# Predictions of a model fitted to DFT for possibly hypothetical materials (not first-principles results)

We ran ML-r2SCAN and r2SCAN+rVV10 on MgAs₂S₄ (P2, #3) and found that its below-bandgap Fresnel reflectance is 0.192.